crystal, space group, case, theory, result
AlBLaN, Cm, -, ML-r2SCAN, modulus of rigidity 76 GPa
orthorhombic Ba₂ZnAs₂(010)/hexagonal MgTe(10-10) heterojunction, -, -, ML-r2SCAN+rVV10 with HSE06 band edges, hole barrier from Ba₂ZnAs₂ into MgTe 1.28 eV
FeSeTe, P2₁3, (210) surface plane, ML-r2SCAN, E_vac − EF 4.92 eV
EuIr₃O₆, Cmcm, (001) surface plane, ML-r2SCAN, surface formation energy 1.16 J/m²